Machine-learning estimates, not calculations

Task: estimate the estimated hybrid DFT (HSE06) result for Zr(i) diffusion in GaSb (gallium antimonide) [F-43m, no. 216] (zinc-blende, +2 charge state).
Answer: migration barrier 1.67 eV